Surrogate-model predictions

formula  theory  remark  work per unit area to separate the interface into two free surfaces [J/m2]
cubic LiZn(100) deposited on rhombohedral Ni$_{3}$S$_{2}$(10$\bar{1}$1)  ML-estimated r²SCAN+rVV10  -  1.63
tetragonal Ba$_{2}$ZnN$_{2}$(001) deposited on tetragonal AgIn$_{5}$Se$_{8}$(001)  ML-estimated r²SCAN+rVV10  -  0.89
cubic YZn(100) deposited on tetragonal Co$_{2}$B(211)  ML-estimated r²SCAN+rVV10  -  3.99
Fm-3m Rh(110) on P63/mmc Sr(0001)  ML-estimated r²SCAN+rVV10  -  3.15
delafossite PtCoO$_{2}$(11$\bar{2}$0) deposited on cubic SrHg(110)  ML-estimated r²SCAN+rVV10  -  2.28
fcc Ag(110) deposited on rhombohedral KErS$_{2}$(10$\bar{1}$4)  ML-estimated r²SCAN+rVV10  this method failed a lab check: work of separation  0.95
L10 MnPt(110) deposited on trigonal Ho$_{2}$O$_{2}$Se(0001)  ML-estimated r²SCAN+rVV10  this method failed a lab check: work of separation  1.69
hexagonal NiSb(0001) deposited on cubic VH$_{2}$(111)  ML-estimated r²SCAN+rVV10  -  2.64